Surrogate-model predictions for known or invented materials (not first-principles results)

AlTaO4 (C2/m), neutral Al vacancy, Al-rich by ML-DFT (r2SCAN) → energy of formation 13.3 eV
triclinic MnSi2TeO7 (P-1), neutral Si vacancy (V_Si), at the Si-rich extreme by ML-r²SCAN+U → energy of formation 10.7 eV
rhombohedral SrInGaTiO6 (R3), neutral O vacancy (V_O), at the O-rich extreme by ML-DFT (r2SCAN) → energy of formation 4.6 eV
SrSb2O6 (P63/mcm), neutral O vacancy, O-rich by ML-DFT (r2SCAN) → energy of formation 4.0 eV
orthorhombic LiAs (P212121), neutral As vacancy (V_As), at the As-rich extreme by ML-DFT (r2SCAN) → energy of formation 1.4 eV
triclinic Rb3TaNb2As2P4O24 (P-1), neutral As vacancy (V_As), at the As-rich extreme by ML-DFT (r2SCAN) → energy of formation 7.7 eV
monoclinic Pd3GaSb (Pm), neutral Pd vacancy (V_Pd), at the Pd-rich extreme by ML-DFT (r2SCAN) → energy of formation 1.0 eV
orthorhombic SrAgZn (Pnma), neutral Zn vacancy (V_Zn), at the Zn-rich extreme by ML-DFT (r2SCAN) → energy of formation 0.7 eV
triclinic Ta35WN18 (P1), neutral N vacancy (V_N), at the N-rich extreme by ML-DFT (r2SCAN) → energy of formation 2.0 eV
orthorhombic BiMg2S2(PS4) (Cmcm), neutral Bi vacancy (V_Bi), at the Bi-rich extreme by ML-DFT (r2SCAN) → energy of formation 3.4 eV
Hg2Mg12Al5 (R-3m), neutral Hg vacancy, Hg-rich by ML-DFT (r2SCAN) → energy of formation 0.7 eV
monoclinic Si11As7 (P2/m), neutral As vacancy (V_As), at the As-rich extreme by ML-DFT (r2SCAN) → energy of formation 2.6 eV
cubic RhHf2Fe20 (Fd-3m), neutral Rh vacancy (V_Rh), at the Rh-rich extreme by ML-DFT (r2SCAN) → energy of formation 2.6 eV
SrPd4Pt (Pc), neutral Sr vacancy, Sr-rich by ML-DFT (r2SCAN) → energy of formation 4.7 eV
Ca3Mo2O9 (R-3c), neutral O vacancy, O-rich by ML-DFT (r2SCAN) → energy of formation 4.0 eV
cubic Sc7HfAg4Ga4 (P-43m), neutral Ga vacancy (V_Ga), at the Ga-rich extreme by ML-DFT (r2SCAN) → energy of formation 2.9 eV
monoclinic Cd2TiRuO6 (C2/m), neutral O vacancy (V_O), at the O-rich extreme by ML-DFT (r2SCAN) → energy of formation 3.5 eV
hexagonal Ta8Ni7B6 (P-6), neutral Ta vacancy (V_Ta), at the Ta-rich extreme by ML-DFT (r2SCAN) → energy of formation 3.2 eV
Fe3Au5 (Cmmm), neutral Fe vacancy, Fe-rich by ML-DFT (r2SCAN) → energy of formation 0.4 eV
orthorhombic HfMoAs (Pnma), neutral Hf vacancy (V_Hf), at the Hf-rich extreme by ML-DFT (r2SCAN) → energy of formation 2.3 eV
orthorhombic Sr2HfO4 (Ibam), neutral O vacancy (V_O), at the O-rich extreme by ML-PBE0 → energy of formation 6.6 eV
orthorhombic Ba3ZnO4 (Pmc21), neutral Zn vacancy (V_Zn), at the Zn-rich extreme by ML-DFT (r2SCAN) → energy of formation 4.3 eV
tetragonal Ta3Ir2RhAl2Sb (I-4m2), neutral Rh vacancy (V_Rh), at the Rh-rich extreme by ML-DFT (r2SCAN) → energy of formation 4.5 eV
YVCo2Sb2 (Pmn21), neutral Co vacancy, Co-rich by ML-DFT (r2SCAN) → energy of formation 0.9 eV
orthorhombic Mg2NiRuAs2 (Ibam), neutral Ru vacancy (V_Ru), at the Ru-rich extreme by ML-DFT (r2SCAN) → energy of formation 0.7 eV
orthorhombic YSrInS4 (Imma), neutral In vacancy (V_In), at the In-rich extreme by ML-DFT (r2SCAN) → energy of formation 4.9 eV
Hf2Ge3 (Pmmn), neutral Ge vacancy, Ge-rich by ML-DFT (r2SCAN) → energy of formation 0.8 eV
tetragonal Li3PO4 (I-42m), neutral P vacancy (V_P), at the P-rich extreme by ML-DFT (r2SCAN) → energy of formation 13.5 eV
orthorhombic LiCrSiO4 (Imma), neutral Si vacancy (V_Si), at the Si-rich extreme by ML-r²SCAN+U → energy of formation 11.4 eV
cubic Mg3AgPd6Se12 (Fd-3m), neutral Pd vacancy (V_Pd), at the Pd-rich extreme by ML-DFT (r2SCAN) → energy of formation 1.7 eV
orthorhombic Ta3V6Hg2B16 (Immm), neutral Ta vacancy (Vac_Ta), at the Ta-rich extreme by ML-DFT (r2SCAN) → energy of formation 2.5 eV
orthorhombic LaNiIn4 (Cmcm), neutral In vacancy (V_In), at the In-rich extreme by ML-DFT (r2SCAN) → energy of formation 1.1 eV